# Values estimated by a neural network for real and hypothetical materials

crystal  space group  method  remark  highest optical phonon frequency at Γ [cm-1]
tetragonal LaPd$_{2}$O$_{4}$  I4$_{1}$/a, No. 88  ML-DFT-r2SCAN  without LO-TO splitting  585
tetragonal HoRh$_{2}$Si$_{2}$  I4/mmm, No. 139  ML-DFT-r2SCAN  without LO-TO splitting  441
KFrU2O4  C2/m  ML-PBEsol+U  without LO-TO splitting  463
monoclinic NiPt$_{2}$F$_{8}$  C2/m, No. 12  ML-r²SCAN+U  without LO-TO splitting  602
monoclinic Bi$_{2}$TeO$_{5}$  P2$_{1}$/c, No. 14  ML-DFT-r2SCAN  without LO-TO splitting  710
triclinic Tl$_{4}$Cu(MoO$_{4}$)$_{2}$(OH)$_{6}$  P$\bar{1}$, No. 2  ML-DFT-r2SCAN  without LO-TO splitting  3775
trigonal MgCuNiF$_{6}$  P$\bar{3}$1c, No. 163  ML-r²SCAN+U  without LO-TO splitting  526
SrCaAl4O8  Imm2  ML-DFT-r2SCAN  without LO-TO splitting  925
trigonal K$_{2}$RhF$_{6}$  P$\bar{3}$m1, No. 164  ML-DFT-r2SCAN  without LO-TO splitting  602
Cu8Ni8SnGeS12  Pmn21  ML-DFT-r2SCAN  without LO-TO splitting  396
tetragonal Be$_{4}$SiGe$_{3}$As$_{8}$  I$\bar{4}$2d, No. 122  ML-r²SCAN+rVV10  without LO-TO splitting  578
cubic Li$_{3}$LaTi$_{2}$V$_{2}$O$_{12}$  Pn$\bar{3}$, No. 201  ML-DFT-HSE06  without LO-TO splitting  899
monoclinic BaY$_{2}$CoO$_{5}$  Cm, No. 8  ML-r²SCAN+U  without LO-TO splitting  653
rhombohedral AlSiSe  R$\bar{3}$m, No. 166  ML-r²SCAN+rVV10  without LO-TO splitting  502
rhombohedral In$_{2}$SbP  R3m, No. 160  ML-r²SCAN+rVV10  without LO-TO splitting  294
MgBe2H6  C2/c  ML-DFT-r2SCAN  without LO-TO splitting  2066